Approximate values from a learned model for known or invented materials:

| Crystal | Space group | Case | Theory | Remark | Result |
|---|---|---|---|---|---|
| BeZn3O4 | Pmn2_1 | nitrogen substitutional on oxygen (NO), in the growth that favours it most | ML-r2SCAN with HSE06 band edges | further charges may be stable | defect formation energy at mid-gap 2.6 eV |
| SnBa2O4 | P2_1/c | indium substitutional on barium (InBa), in the growth that favours it most | ML-r2SCAN with HSE06 band edges | further charges may be stable | defect formation energy at mid-gap 0.6 eV |
| Zn3TeS2 | Cc | holmium substitutional on zinc (HoZn) | an ML model of the study of a defect (r2SCAN, against HSE06's band edges) | further charges may be stable | defect formation enthalpy at mid-gap E_F under the growth conditions most favourable to the defect 1.3 eV |
| HfO2 | P2_1/c | native hafnium interstitial (Hf_{i}), in the growth that favours it most | ML-r2SCAN with HSE06 band edges | further charges may be stable | defect formation energy at mid-gap 1.0 eV |
| Ge3OSe2 | P3m1 | bromine substitutional on oxygen (BrO), in the growth that favours it most | ML-r2SCAN+rVV10 with HSE06 band edges | further charges may be stable | defect formation energy at mid-gap 1.8 eV |
| MnMg4Se5 | C2/m | native magnesium interstitial (Mg_{i}), in the growth that favours it most | ML-r2SCAN with HSE06 band edges | further charges may be stable | defect formation energy at mid-gap 2.3 eV |
| ZnCd2Se2S | Cmc2_1 | sulfur monovacancy (VS), in the growth that favours it most | ML-r2SCAN with HSE06 band edges | further charges may be stable | defect formation energy at mid-gap 1.3 eV |
| AlZnSbTe | R3m | silver in an interstitial position (Ag_{i}) | an ML model of the study of a defect (r2SCAN, against HSE06's band edges) | further charges may be stable | defect formation enthalpy at mid-gap E_F under the growth conditions most favourable to the defect 1.4 eV |
| InAgTeSe | I2_12_12_1 | selenium monovacancy (VSe), in the growth that favours it most | ML-r2SCAN+rVV10 with HSE06 band edges | further charges may be stable | defect formation energy at mid-gap 1.6 eV |
| Nb2Ba2O7 | Cmc2_1 | lanthanum substitutional on barium (LaBa), in the growth that favours it most | ML-r2SCAN with HSE06 band edges | further charges may be stable | defect formation energy at mid-gap -1.6 eV |
| Ag2Cr2AsS6 | C2/m | interstitial C | an ML model of the study of a defect (r2SCAN+rVV10, against HSE06's band edges) | further charges may be stable | defect formation enthalpy at mid-gap E_F under the growth conditions most favourable to the defect 3.2 eV |
| ZnBeSi2As4 | I-4 | arsenic monovacancy (VAs), in the growth that favours it most | ML-r2SCAN with HSE06 band edges | further charges may be stable | defect formation energy at mid-gap 2.5 eV |
| Ga2BiP | I-42d | interstitial H | an ML model of the study of a defect (r2SCAN+rVV10, against HSE06's band edges) | further charges may be stable | defect formation enthalpy at mid-gap E_F under the growth conditions most favourable to the defect 1.7 eV |
| Al2PbGe2O8 | P-3 | chlorine substitutional on oxygen (ClO), in the growth that favours it most | ML-r2SCAN with HSE06 band edges | further charges may be stable | defect formation energy at mid-gap 1.4 eV |
| Hf3Pt4S14 | P-3 | platinum monovacancy (VPt), in the growth that favours it most | ML-r2SCAN with HSE06 band edges | further charges may be stable | defect formation energy at mid-gap 2.5 eV |
| Mg4TeS3 | R3m | S on Mg's site, in the growth that favours it most | ML-r2SCAN with HSE06 band edges | further charges may be stable | defect formation energy at mid-gap 2.8 eV |
| Ni7MgO8 | P3m1 | native nickel interstitial (Ni_{i}), in the growth that favours it most | ML-r2SCAN with HSE06 band edges | further charges may be stable | defect formation energy at mid-gap 4.4 eV |
| GaSe2 | P1 | bromine substitutional on selenium (BrSe), in the growth that favours it most | ML-r2SCAN+rVV10 with HSE06 band edges | further charges may be stable | defect formation energy at mid-gap 1.2 eV |
| Si3N4 | P63/m | C on N's site | an ML model of the study of a defect (r2SCAN, against HSE06's band edges) | further charges may be stable | defect formation enthalpy at mid-gap E_F under the growth conditions most favourable to the defect 1.5 eV |
| VAg3Se4 | C2 | oxygen substitutional on selenium (O_{Se}), in the growth that favours it most | ML-r2SCAN+rVV10 with HSE06 band edges | further charges may be stable | defect formation energy at mid-gap 1.0 eV |
| emplectite CuBiS2 | - | copper monovacancy (VCu), in the growth that favours it most | ML-r2SCAN with HSE06 band edges | further charges may be stable | defect formation energy at mid-gap 0.3 eV |
| Tb3ONS2 | C2/m | arsenic substitutional on sulfur (AsS), in the growth that favours it most | ML-r2SCAN with HSE06 band edges | further charges may be stable | defect formation energy at mid-gap 1.2 eV |
| Sn5CdAs4SeS2 | P1 | arsenic antisite on the selenium site (AsSe), in the growth that favours it most | ML-r2SCAN with HSE06 band edges | further charges may be stable | defect formation energy at mid-gap 0.2 eV |
| In2CuAgS4 | I-4 | native sulfur interstitial (S_{i}), in the growth that favours it most | ML-r2SCAN with HSE06 band edges | further charges may be stable | defect formation energy at mid-gap 1.6 eV |